Machine-learning estimates.

Ho2Fe2Ge2N [Pmm2]
functional: ML-r²SCAN
E_form: -0.82 eV per atom